Estimates from a network trained on simulations for real and hypothetical materials.

We ran ML-HSE06 + SOC on the ZnCdSe (Zn fraction 0.625)/Zn₀.₂₅Mg₀.₇₅Se₀.₇₅Te₀.₂₅ heterojunction, strained to GaP₀.₅Sb₀.₅ (001) (remark: this method failed a lab check) and found that its barrier height for holes going from Zn₀.₆₂₅Cd₀.₃₇₅Se to Zn₀.₂₅Mg₀.₇₅Se₀.₇₅Te₀.₂₅ is 0.00 eV.

We ran ML-HSE06 + SOC on the GaAsP (P fraction 0.9375)/InGaAs (In fraction 0.5) heterojunction, strained to InP (001) (remark: this method failed a lab check) and found that its barrier height for holes going from GaAs₀.₀₆₂₅P₀.₉₃₇₅ to In₀.₅Ga₀.₅As is -0.03 eV.

When Ge0.875Sn0.125/Si0.21875Ge0.78125 on Si0.59Ge0.41(001) is calculated with ML-HSE06 + SOC (remark: this method failed a lab check), the barrier height for holes going from Ge₀.₈₇₅Sn₀.₁₂₅ to Si₀.₂₁₈₇₅Ge₀.₇₈₁₂₅ is 0.49 eV.

We ran ML-HSE06 + SOC on the InGaSb (In fraction 0.375)/InAlSb (In fraction 0.1875) heterojunction, strained to InP₀.₅₆₂₅Sb₀.₄₃₇₅ (110) (remark: this method failed a lab check) and found that its barrier height for holes going from In₀.₃₇₅Ga₀.₆₂₅Sb to In₀.₁₈₇₅Al₀.₈₁₂₅Sb is 0.41 eV.

We ran ML-HSE06 + SOC on the GaAsP (P fraction 0.4375)/AlGaAs (Al fraction 0.9375) heterojunction, strained to GaAs (001) (remark: this method failed a lab check) and found that its barrier height for holes going from GaAs₀.₅₆₂₅P₀.₄₃₇₅ to Al₀.₉₃₇₅Ga₀.₀₆₂₅As is 0.42 eV.

When Al0.5625Ga0.4375P/In0.1875Al0.8125P on GaP(001) is calculated with ML-HSE06 + SOC (remark: this method failed a lab check), the barrier height for holes going from Al₀.₅₆₂₅Ga₀.₄₃₇₅P to In₀.₁₈₇₅Al₀.₈₁₂₅P is 0.05 eV.

We ran ML-HSE06 + SOC on the InGaAs (In fraction 0.6875)/In₀.₈₇₅Al₀.₁₂₅As₀.₃₇₅Sb₀.₆₂₅ heterojunction, strained to GaSb (001) (remark: this method failed a lab check) and found that its barrier height for holes going from In₀.₆₈₇₅Ga₀.₃₁₂₅As to In₀.₈₇₅Al₀.₁₂₅As₀.₃₇₅Sb₀.₆₂₅ is -0.41 eV.

When the InGaAs (In fraction 0.3125)/In₀.₅Al₀.₅As₀.₃₇₅P₀.₆₂₅ heterojunction, strained to Zn₀.₆₂₅Cd₀.₃₇₅Se (001) is calculated with ML-HSE06 + SOC (remark: this method failed a lab check), the barrier height for holes going from In₀.₃₁₂₅Ga₀.₆₈₇₅As to In₀.₅Al₀.₅As₀.₃₇₅P₀.₆₂₅ is 0.53 eV.